Machine-learning estimates, not calculations

orthorhombic SrBi2Ta2O9(100)/cubic GaP(100) / ML-r2SCAN+rVV10 / separation work 1.84 J/m²
orthorhombic K2S3(100)/rhombohedral TlBiS2(0001) / ML-r2SCAN+rVV10 / separation work 0.21 J/m²
Au(001) in contact with Al-terminated 211 MAX-type Ti2AlC(0001) / ML-r2SCAN+rVV10 (remark: this method has passed no lab check, and failed one on pairs that react) / ideal work of separation (W_sep) 3.14 J/m²
Cmcm NiB(111) on P6/mmm TaB2(10-12) / ML-r2SCAN+rVV10 / separation work 3.59 J/m²
hexagonal Ru(10-10)/cubic MgAu(100) / ML-r2SCAN+rVV10 / separation work 3.31 J/m²
Pm-3m LuMg(110) on Pm-3m NdHg(111) / ML-r2SCAN+rVV10 / separation work 2 J/m²
hexagonal Zr(0001)/orthorhombic Si2N2O(110) / ML-r2SCAN+rVV10 (remark: this method failed a lab check: work of separation) / separation work 2.73 J/m²
tetragonal Sr3Ti2O7(001)/trigonal AgScSe2(10-10) / ML-r2SCAN+rVV10 / separation work 0.44 J/m²